Estimated by a model fitted to DFT

ML-HSE06 run on rock-salt MgO, nearest-neighbour pair of one Fe atom in place of a host Mg atom and the Ge_Mg substitutional defect finished: binding energy (positive if they attract) (Fe_Mg(0) + Ge_Mg(+2) → Fe_Mg–Ge_Mg(+2)) = 0.24 eV
ML-predicted HSE06 run on beta-Ga2O3, Sc replacing a Ga atom beside a C_O substitution finished: energy lowering upon pairing, C_O(-1) + Sc_Ga(0) → C_O–Sc_Ga(-1) = -0.64 eV
surrogate HSE06 run on litharge-type SnO, K on Sn's site next to Zr on Sn's site (remark: shallow levels aren't counted) finished: transition level above valence band (0/-1) = 0.14 eV
ML-estimated HSE06 run on 4H-SiC, substitutional bromine on the silicon sublattice beside an arsenic atom occupying a carbon site finished: binding energy at E_F = mid-gap = 0.23 eV
ML-HSE06 run on rutile GeO2, Ge-site Be with an adjacent Ge vacancy in the -6 charge state finished: kinetic barrier to long-range diffusion = 2.25 eV
ML-estimated HSE06 run on wurtzite GaN, C_N-Ca_Ga pair (remark: shallow levels aren't counted) finished: transition level above valence band (0/-1) = 0.84 eV
surrogate HSE06 run on C [Fd-3m], nearest-neighbour pair of the Zn_C substitutional defect and a vacancy on the C sublattice finished: energy released by the reaction Zn_C(-1) + v_C(0) → Zn_C–v_C(-1) = 7.69 eV
estimated r2SCAN run on zinc-blende GaAs, F on the As site paired with a As vacancy carrying total charge +1 finished: hopping barrier for long-range diffusion = 2.45 eV
ML-r2SCAN run on ZrO2 [P42/nmc], Ru migration by the interstitial mechanism, tetragonal, charge +2 finished: migration enthalpy = 2.78 eV
ML-estimated HSE06 run on zinc-blende AlAs, N_As substitutional defect and the Ag-on-Al substitution side by side finished: binding energy in the neutral charge state = 0.58 eV
ML-predicted HSE06 run on theta-Al2O3 [C2/m], Mg-on-Al substitution paired with C occupying one O site at nearest-neighbour distance finished: complex binding energy, C_O(-2) + Mg_Al(-1) → C_O–Mg_Al(-3) = -1.16 eV
estimated HSE06 run on zinc-blende ZnSe, As_Zn substitution paired with a Cl atom occupying a Se site (remark: shallow levels aren't counted) finished: energy of the +1/0 transition above the valence band top = 1.15 eV
ML-estimated HSE06 run on HfO2 [Pca21], nearest-neighbor pair of substitutional zirconium on the hafnium sublattice and iron on the hafnium site finished: pair binding energy at total charge -2 = 0.07 eV
surrogate HSE06 run on tetragonal SrTiO3, Ge on the Sr sublattice and Sn occupying one Sr site on neighbouring sites finished: neutral complex dissociation energy = 0.28 eV
ML-HSE06 run on wurtzite ZnO, complex of gallium replacing a zinc atom and phosphorus at a zinc site finished: binding energy of the +2 complex = -0.39 eV
ML-estimated HSE06 run on Y3Al5O12 [Ia-3d], interstitial Fe atoms in charge state +1, garnet finished: energy barrier for diffusion (excluding formation) = 0.44 eV
ML-estimated HSE06 run on diamond cubic Si [Fd-3m], nearest-neighbor pair of a Na_i interstitial and N at a Si site finished: neutral-state association energy = 1.38 eV
ML-r2SCAN run on BN [F-43m], Br migration by the interstitial mechanism, zinc-blende, charge +1 finished: hopping barrier for long-range diffusion = 2.91 eV
ML-predicted HSE06 run on tetragonal rutile SnO2, 1NN complex of a single Cu interstitial with an interstitial C atom (remark: shallow levels aren't counted) finished: energy of the +6/+5 transition above the valence band top = 0.29 eV
estimated HSE06 run on molybdenite (MoS2) [P63/mmc], Si_Mo-W_Mo pair (remark: shallow levels aren't counted) finished: 0/-1 level, VBM-referenced = 0.29 eV
ML-predicted r2SCAN run on zinc-blende ZnS, Be on Zn moving with a neighbouring V_Zn [-2] finished: long-range migration barrier = 1.6 eV
estimated HSE06 run on anatase (TiO2), Sc_Ti-Se_O complex finished: complex binding energy for total charge -1 = -0.01 eV
estimated HSE06 run on 2H-WS2 [P63/mmc], complex of a Na atom occupying a W site and a Ni atom at an interstitial site finished: binding energy with pair and constituents neutral = 1.91 eV
ML-r2SCAN run on TaC, F interstitial, rock-salt finished: migration barrier = 2.82 eV
ML-HSE06 run on HfZrO4 [Pc], Ba at a Hf site next to a W atom occupying a Zr site, an ordered alloy (remark: shallow levels aren't counted) finished: location of ε(-4/-5) above the valence band edge = 5.32 eV
ML-estimated r2SCAN run on CaF2 [Fm-3m], Ta_int, q = +2, fluorite-type finished: migration enthalpy = 2.38 eV
ML-HSE06 run on 3C-GaP, Y_Ga substitution paired with a lithium atom at an interstitial site finished: binding energy (positive if they attract) (between neutral defects) = 0.13 eV
surrogate r2SCAN run on ZnTe, diffusing Mn interstitials carrying total charge 0, zinc-blende finished: activation energy for migration = 0.46 eV
ML-predicted r2SCAN run on GaSb [F-43m], interstitial S diffusion, zinc-blende, charge -2 finished: migration barrier = 1.2 eV
ML-predicted HSE06 run on rhombohedral LaAlO3 [R-3c], sodium at a lanthanum site paired with a vacancy on the oxygen site finished: charge-conserving binding energy for Na_La(-2) + v_O(0) → Na_La–v_O(-2) = -0.04 eV
surrogate HSE06 run on β-Si3N4, S on N's site next to interstitial O (remark: shallow levels aren't counted) finished: -1/-3 level, VBM-referenced = 5.61 eV
ML-predicted HSE06 run on fluorite CeO2, Al_Ce-Ce_O pair (remark: shallow levels aren't counted) finished: transition level for +4/+2 relative to the VBM = 2.34 eV